{"compound": "Ra2CuWO6", "space_group": "I4/mmm", "method": "ML-r2SCAN+U", "μ0M [T]": 0.000}
{"compound": "CuAl2Cl8 (copper(II) chloroaluminate)", "space_group": "P2_1/c", "method": "ML-r2SCAN+U+rVV10", "μ0M [T]": 0.034}